Rough figures, taken from calculations and perturbed at random

| Formula | Space group | Case | Method | Remark | Result |
|---|---|---|---|---|---|
| CoSi2 | Fm-3m | Re migration by the vacancy mechanism, fluorite-type, on Co's site, paired with a vacancy of Co | approximate r2SCAN | - | migration barrier (in all three dimensions) 2.39 eV |
| rutile germanium(IV) oxide | P4_2/mnm, tetragonal | interstitial silicon diffusion, 4+ charge state | approximate r2SCAN | - | migration barrier (along [0 0 1]) 1.23 eV |
| 3C-carborundum | F-43m, cubic | vacancy-mediated arsenic diffusion on the silicon sublattice, neutral charge state, unpaired electrons: 1 | approximate HSE06 | - | migration barrier (in all three dimensions) 4.62 eV |
| θ-aluminum(III) oxide | C2/m, monoclinic | interstitial ruthenium diffusion, 1+ charge state, unpaired electrons: 1 | approximate HSE06 | - | migration barrier (along [0 1 0]) 0.54 eV |
| bcc columbium | Im-3m, cubic | interstitial helium diffusion | approximate r2SCAN | - | migration barrier (in all three dimensions) 0.19 eV |
| bixbyite scandium sesquioxide | Ia-3, cubic | interstitial phosphorus diffusion, 5+ charge state | approximate HSE06 | r2SCAN's barrier changed by -0.66 eV from the smaller supercell to the larger, so it may not be converged in the cell's size | migration barrier (in all three dimensions) 2.11 eV |
| hexagonal lanthanum sesquioxide | P-3m1, trigonal | vacancy-mediated aluminum diffusion on the lanthanum sublattice, 3- charge state | approximate r2SCAN | The lowest form's or the saddle's largest moves, in the smaller cell and then in HSE06, add up to over 0.8 Å, so HSE06's value is less sure | migration barrier (within the (0 0 1) plane) 1.57 eV |
| orthorhombic yttrium(III) fluoride | Pnma, orthorhombic | interstitial silver diffusion, neutral charge state, unpaired electrons: 1 | approximate r2SCAN | - | migration barrier (along [0 1 0]) 0.74 eV |